Properties predicted by machine learning for real and hypothetical materials (not simulated directly).

compound	method	remark	formation energy [eV/atom]
Ga<sub>8</sub>Sb<sub>40</sub>Se<sub>30</sub>Si<sub>22</sub> glass	ML-r²SCAN+D3	a learned potential made the glass	-0.09